Compound	Space group	System	Method	Remark	Result
amorphous GeSbSe (atomic ratio Ge:Sb:Se = 14:48:38)	-	-	ML-r²SCAN with HSE06's shift	a learned potential made the glass; this method failed a lab check	predicted Tauc optical gap 0.51 eV
Ba2CoUO6	Fm-3m	(111) surface, from the bulk band edges	ML-r²SCAN+U	-	ionization potential (IP) 4.17 eV
amorphous Si$_{16.8}$Y$_{10.6}$Al$_{9.2}$O$_{63.4}$	-	-	ML-r2SCAN meta-GGA	a learned potential made the glass	zero-frequency dielectric constant 8.7
trisodium yttrium hexafluoride	P2$_1$/c	-	ML-r²SCAN+rVV10	-	m$_e$* 0.58 m0
tin titanium niobium oxide (SnTi$_3$Nb$_8$O$_{28}$)	R$\bar{3}$	-	ML-r2SCAN meta-GGA	-	heat of formation -2.87 eV per atom
gallium aluminum telluride (GaAl$_2$Te$_3$)	C2/m	nitrogen incorporated on the tellurium sublattice	an ML model of the study of a defect (r²SCAN+rVV10, against HSE06's band edges)	further charges may be stable	formation energy of the defect with the Fermi level at mid-gap, under growth conditions that favour it 2.26 eV
intermetallic SrCaRh (102) surface	Pnma	-	ML-r2SCAN meta-GGA	-	E$_{vac}$ − E$_F$ 2.58 eV
CoSi$_2$(110)/1L-PtS$_2$ junction	-	-	ML-r²SCAN+rVV10	-	unrelaxed work of adhesion 1.09 J m⁻²
Be2Si3O8	Imma	Cl on O's site, in the growth that favours it most	ML-r²SCAN with HSE06 band edges	further charges may be stable	midgap formation energy 3.15 eV
Cu3 P1 Te4	Pmn2$_1$	neutral vacant tellurium site, Te-rich	ML-r2SCAN meta-GGA	-	energy of formation 1.15 eV
Pb(111) on B2O3(01−11) (trigonal boria structure)	-	-	ML-r²SCAN+rVV10	this method failed a lab check	ideal work of separation 0.22 J m⁻²
amorphous In37Sn29Ga23Zn11 oxide	-	-	ML-r2SCAN meta-GGA	a learned potential made the glass	zero-frequency dielectric constant 14.7
amorphous SbTeS (atomic ratio Sb:Te:S = 14:70:16)	-	-	ML-r²SCAN+rVV10	a learned potential made the glass	formation energy per atom (E$_{form}$) 0.05 eV per atom
lithium cadmium aluminum phosphide (LiCdAlP$_2$)	I2$_1$2$_1$2$_1$	-	ML-r2SCAN meta-GGA	-	electronic contribution to the dielectric constant from r2SCAN 8.2
Cd1 Fe2 O1 Te3	Pmc2$_1$	-	ML-r2SCAN meta-GGA	-	modulus of rigidity 12.0 GPa
intermetallic MgTiMo (013) surface	Imma	-	ML-r2SCAN meta-GGA	-	E$_{vac}$ − E$_F$ 3.79 eV
Sc8Tl3In3BiS18	C2/c	-	ML-GW (G0W0 from HSE06)	-	predicted energy gap 0.73 eV
amorphous Si72S28	-	-	ML-r²SCAN with HSE06's shift	a learned potential made the glass; this method failed a lab check	predicted Tauc optical gap 1.61 eV
amorphous Y$_{20.3}$Ta$_{14.1}$O$_{65.6}$	-	-	ML-r2SCAN meta-GGA	a learned potential made the glass	zero-frequency dielectric constant 19.5
intermetallic Ti$_5$Mo$_4$Zn	P4/mmm	-	ML-r2SCAN meta-GGA	-	heat of formation -0.11 eV per atom
Cd$_x$Mg$_{1-x}$S (x = 0.4375)/ZnS$_{1-x}$Se$_x$ (x = 0.1875) interface, strained to GaP (001)	-	-	ML-HSE06+SOC	this method failed a lab check	valence band offset of Cd$_{0.4375}$Mg$_{0.5625}$S with respect to ZnS$_{0.8125}$Se$_{0.1875}$ -0.54 eV
Ni(111)/1L-BiOBr junction	-	-	ML-r²SCAN+rVV10	-	unrelaxed work of adhesion 0.53 J m⁻²
β-Al$_x$In$_{1-x}$GaO$_3$ (x = 0.75)/β-Al$_{0.5}$In$_{0.25}$Ga$_{1.25}$O$_3$ interface, strained to β-Al$_{0.5}$Ga$_{1.5}$O$_3$ (010)	-	-	an ML model of a dielectric-dependent hybrid+SOC	this method failed a lab check	valence band offset of β-Al$_{0.75}$In$_{0.25}$GaO$_3$ with respect to β-Al$_{0.5}$In$_{0.25}$Ga$_{1.25}$O$_3$ -0.08 eV
manganese aluminum silicide (MnAl$_2$Si)	P6$_3$/mmc	(20$\bar{2}$1) face	ML-r2SCAN meta-GGA	-	E$_{surf}$ 1.53 J m⁻²